## AlAsP (P content 12.5%)/In<sub>0.0625</sub>Al<sub>0.3125</sub>Ga<sub>0.625</sub>As<sub>0.5</sub>P<sub>0.5</sub> heterojunction grown on GaAs(110)
ML-HSE06+SOC results
remark: this method failed a lab check
CBM of In<sub>0.0625</sub>Al<sub>0.3125</sub>Ga<sub>0.625</sub>As<sub>0.5</sub>P<sub>0.5</sub> relative to AlAs<sub>0.875</sub>P<sub>0.125</sub>: 0.23 eV

## NaI(110) on TeO<sub>3</sub>(10-11)
ML-r2SCAN+rVV10 with HSE06 band edges results
VBM of NaI relative to TeO<sub>3</sub>: 2.08 eV

## amorphous Ti<sub>0.35</sub>Ge<sub>0.34</sub>Ta<sub>0.31</sub>O<sub>2.155</sub>
ML-r2SCAN+rVV10 results
remark: a learned potential made the glass
E: 81 GPa

## barium magnesium antimonide BaMg<sub>2</sub>Sb<sub>2</sub> [No. 62], paired Sb-on-Mg and Mg-on-Sb antisites, charge: 0
ML-r2SCAN+rVV10 results
ΔE for site exchange of a nearby atom pair: 3.46 eV

## magnesium zirconium nitride MgZrN<sub>2</sub> [No. 141], interstitial H
ML-r2SCAN with HSE06 band edges results
remark: further charges may be stable
(+/0) thermodynamic transition level above the valence band edge: 1.60 eV

## ZnMgSe (Zn content 93.75%)/In<sub>0.1875</sub>Ga<sub>0.8125</sub>As<sub>0.8125</sub>P<sub>0.1875</sub> heterojunction grown on GaAs(001)
ML-HSE06+SOC results
remark: this method failed a lab check
VBM of Zn<sub>0.9375</sub>Mg<sub>0.0625</sub>Se relative to In<sub>0.1875</sub>Ga<sub>0.8125</sub>As<sub>0.8125</sub>P<sub>0.1875</sub>: -0.92 eV

## La<sub>2</sub>TeO<sub>6</sub> [No. 150]
ML-r2SCAN results
isotropic average of the lattice thermal conductivity tensor at 300 K without isotopic disorder (phonon Boltzmann equation, r2SCAN meta-GGA): 3.17 W/(m K)

## calcium gold silicide CaAu<sub>3</sub>Si [No. 129], (001) surface plane
ML-r2SCAN results
vacuum work function: 4.16 eV